Machine-learned estimates follow: all values approximate what the named method would give, and none is a calculation or measurement. Some random noise has been added.

ML-HSE06 puts the defect-defect binding energy for the first-neighbour pair formed by a single N atom replacing Si and H at a site normally held by Si in SiGe (F-43m) (remark: all defects neutral) at about 1.4 eV.
The ML-HSE06 functional places the neutral-pair binding energy for silicon containing Hf occupying one Si site and Mo at a site normally held by Si as nearest neighbours at 2.0 eV.
Our ML-HSE06 estimate of the binding energy (separated minus paired, all defects neutral) for Sr occupying one Si site adjacent to interstitial Sc in Si is 2.92 eV.
Density functional theory with ML-HSE06 puts the sequential binding energy (energy with which the preformed neutral cluster holds one further neutral interstitial) for a single Ag interstitial added to the vacancy-centred N2V cluster in silicon at 3.6 eV.
What does ML-HSE06 give for the pair binding energy (energy of the isolated neutral defects minus that of the neutral pair) of Ni substituting for Ge adjacent to the Ta interstitial in SiGe (F-43m)? 2.17 eV.
The ML-HSE06 value of the defect-pair binding energy for substitutional Ti on the Si site and an interstitial Na atom side by side in silicon (remark: all defects neutral) is 1.1 eV.
At the ML-HSE06 level, the neutral-state binding energy for an interstitial Al atom and Al substituting for Si in adjacent positions in the SiGe, ordered as zinc blende (the real alloy is random) lattice is 1.9 eV.
The binding energy (cost of moving the two defects far apart, all species neutral) for Sn on the Ge sublattice directly beside the N-on-Si substitution in SiGe, ordered as zinc blende (the real alloy is random), according to ML-HSE06, is 0.9 eV.
ML-HSE06 predicts the defect-defect binding energy for the La_Ge substitutional defect next to interstitial Zr in SiGe (remark: all defects neutral) to be about 2.41 eV.
For the Mg-on-Ge substitution and the Hf-on-Ge substitution side by side in SiGe, ordered as zinc blende (the real alloy is random), the ML-HSE06 neutral complex binding energy is about 0.3 eV.
Within the ML-HSE06 approximation, the pair dissociation energy (energy needed to split the neutral pair into isolated neutral defects) for a pair of adjacent defects in germanium comprising Ba occupying one Ge site and one Al atom in an interstitial position takes the value about 2.58 eV.
For a dopant-vacancy complex of composition NBiV in germanium, the total association energy (energy released when the vacancy and all dopants come together, all species neutral) at the ML-HSE06 level of theory is 3.22 eV.
The short answer is that the ML-HSE06 defect-pair binding energy (all species neutral, positive for attraction) for a defect pair in Ge with a single As atom replacing Ge next to vanadium occupying one Ge site is about 1.4 eV.
The short answer is that the ML-HSE06 trap binding energy (last interstitial only, all species neutral, positive if trapped) for Pd at an interstitial site added to a monovacancy with four In substituted in its first shell in Si (Fd-3m) is 1.3 eV.
Turning to Zn substituting for Ge directly beside interstitial Au in SiGe, ordered as zinc blende (the real alloy is random), the ML-HSE06 binding energy (separated minus paired, all defects neutral) amounts to 1.5 eV.
